| formula | functional | remark | interfacial work of separation [J m-2] |
|---|---|---|---|
| bilayer NiI2 | ML-r²SCAN+rVV10 | this method failed a lab check | 0.228 |
| GaSe3 in bilayer form | ML-r²SCAN+rVV10 | this method failed a lab check | 0.290 |
| TaSe2I2 in bilayer form | ML-r²SCAN+rVV10 | this method failed a lab check | 0.233 |
| LuPS4 in bilayer form | ML-r²SCAN+rVV10 | this method failed a lab check | 0.228 |
| V2PtSe6 in bilayer form | ML-r²SCAN+rVV10 | this method failed a lab check | 0.368 |
| bilayer CdBr2O6 | ML-r²SCAN+rVV10 | this method failed a lab check | 0.557 |
| ThNbSe6 in bilayer form | ML-r²SCAN+rVV10 | this method failed a lab check | 0.327 |
| bilayer Th2CSe2 | ML-r²SCAN+rVV10 | this method failed a lab check | 0.322 |
| TiPtSe4 in bilayer form | ML-r²SCAN+rVV10 | this method failed a lab check | 0.339 |
| YAgP2Se6 in bilayer form | ML-r²SCAN+rVV10 | this method failed a lab check | 0.249 |
| AgH in bilayer form | ML-r²SCAN+rVV10 | this method failed a lab check | 0.421 |
| WSe2 in bilayer form | ML-r²SCAN+rVV10 | this method failed a lab check | 0.350 |
| bilayer Ti2PSe2 | ML-r²SCAN+rVV10 | this method failed a lab check | 0.374 |
| PbBi2Se4 in bilayer form | ML-r²SCAN+rVV10 | this method failed a lab check | 0.294 |
| Al2Se5 in bilayer form | ML-r²SCAN+rVV10 | this method failed a lab check | 0.269 |
| AcCl3 in bilayer form | ML-r²SCAN+rVV10 | this method failed a lab check | 0.290 |